Estimates, from a fitted model

# ML-estimated bulk modulus B [GPa]; ML-estimated volume per atom V₀ [Å³]; ML-estimated thermal conductivity λ [W/(m K)]
Ba0.31Sr0.69MoO4 64 15.11 3.0
AlHS2 28 18.56 6.8
Ti5Ge2C3 180 12.65 35
SmGaO3 190 11.34 6.1
HfIn 100 21.6 26
ZnCd2Au4C9N10 19 19.17 1.8
CeRu4Bi12 75 26.1 0.9
Rb2CCl6 10 27.2 0.63